ML-r2SCAN+rVV10 predicts that Mg$_{4}$TaZn$_{4}$O$_{18}$ (P-62m, No. 189) has a bulk modulus of 124 GPa.
ML-r2SCAN+U gives VF$_{2}$ (Fmmm, No. 69) a bulk modulus of 65 GPa.
ML-r²SCAN predicts that Sr$_{3}$La$_{2}$Ga$_{30}$Ir$_{6}$Pt (Cm, No. 8) has a bulk modulus of 93 GPa.
ML-r²SCAN gives Mg$_{12}$In$_{33}$Ga$_{2}$Bi$_{9}$ (P1, No. 1) a bulk modulus of 40 GPa.
ML-GGA-PBEsol predicts that Pd$_{6}$AuAl (P4/mmm, No. 123) has a bulk modulus of 193 GPa.
ML-r2SCAN+rVV10 predicts that Cs8BiAuSe2S12 (Pmc21) has a bulk modulus of 16 GPa.
ML-r2SCAN+rVV10 predicts that InTe$_{2}$S (P2$_{1}$/m, No. 11) has a bulk modulus of 34 GPa.
ML-r²SCAN predicts that Ba$_{4}$Mg$_{4}$O$_{11}$ (I4/mmm, No. 139) has a bulk modulus of 100 GPa.
ML-r2SCAN+rVV10 gives ZnIn$_{2}$Te$_{2}$S$_{2}$ (C2, No. 5) a bulk modulus of 36 GPa.
ML-r2SCAN+U predicts that BiMnPaO$_{6}$ (P312, No. 149) has a bulk modulus of 158 GPa.
ML-r²SCAN predicts that LaMgMnAg$_{2}$ (I-4m2, No. 119) has a bulk modulus of 63 GPa.
ML-r²SCAN predicts that Ga$_{3}$Si$_{14}$B$_{17}$As$_{3}$P (Pc, No. 7) has a bulk modulus of 146 GPa.